Estimates, from a fitted model

Columns: ML-estimated electron work function [eV]; ML-estimated Debye temperature θ_D [K]; ML-estimated polycrystalline Young's modulus [gigapascals]; ML-estimated thermal conductivity κ [W/(m K)]; ML-estimated volume per atom [Å³]
Fe₂NaP: 2.8, 360, 96, 5.9, 15.08
RbCaI3: 4.0, 120, 17.6, 0.64, 42.6
Ru5Ga2.14P0.86: 4.7, 330, 233, 7.6, 13.65
NaEu₄B₃N₆: 3.0, 350, 107, 4.4, 15.21
Nb₃NdS₆: 4.4, 360, 127, 3.3, 19.71
BiSeCl: 5.2, 150, 32.3, 1.0, 27.4
OH5Se2SnBr3: 5.0, 160, 16.1, 0.8, 20.0
Si₄Li₅: 3.6, 530, 67, 3.2, 15.97